Estimated by a model fitted to DFT

formula & symmetry & system & functional & remark & result \\
\hline
ceria (CeO2) & Fm-3m & C on O's site next to N on O's site & ML-HSE06 & shallow levels aren't counted & ε(1+/1-) − Ev 2.85 eV \\
ferroelectric orthorhombic HfO2 & - & complex formed by interstitial N and Y at the Hf position & estimated HSE06 & shallow levels aren't counted & ε(3+/2+) − Ev 0.64 eV \\
monoclinic ZrO2 & P21/c, no. 14 & complex formed by interstitial Na and S at the O position & surrogate HSE06 & shallow levels aren't counted & ε(5+/3+) − Ev 1.28 eV \\
HfSiO4 & I41/amd, no. 141 & Ni hopping between interstitial positions, zircon-type, q=+1 & ML-predicted r2SCAN & - & migration barrier 0.35 eV \\
low quartz (SiO2) & - & complex formed by Ba at the Si position and Al at the Si position & ML-predicted HSE06 & - & binding energy Eb (p-type limit, EF = Ev, > 0 is attractive) 1.4 eV \\
zinc-blende GaAs & F-43m & As on Ga's site next to Lu on Ga's site & ML-HSE06 & shallow levels aren't counted & ε(1+/0) − Ev 0.77 eV \\
α-GaN & - & complex formed by Re at the Ga position and Al at the Ga position & estimated HSE06 & shallow levels aren't counted & ε(2+/1+) − Ev 1.58 eV \\
sinoite (Si2N2O) & - & complex formed by Y at the Si position and Sb at the Si position & ML-HSE06 & shallow levels aren't counted & ε(2+/1+) − Ev 0.03 eV \\
2H-WSe2 & P63/mmc, no. 194 & complex formed by Ta at the W position and Sc at the W position & ML-HSE06 & - & binding energy Eb (Sc(W)^{1+} + Ta(W)^{1-} ⇌ (Sc(W)-Ta(W))^{0}, > 0 is attractive) 0.6 eV \\
4H-SiC & P63mc & Se on Si's site next to interstitial F & ML-predicted HSE06 & - & binding energy Eb (neutral pair from neutral constituents, > 0 is attractive) 3.08 eV \\
alpha-Al2O3 & R-3c & Ag on Al's site next to interstitial vanadium (V, which isn't a vacancy) & surrogate HSE06 & - & binding energy Eb (neutral pair from neutral constituents, > 0 is attractive) 9.41 eV \\
ordered Hf0.5Zr0.5O2 & Pc, no. 7 & complex formed by Ta at the Hf position and Ta at the Hf position, atomically ordered alloy & surrogate HSE06 & shallow levels aren't counted & ε(2-/3-) − Ev 5.09 eV \\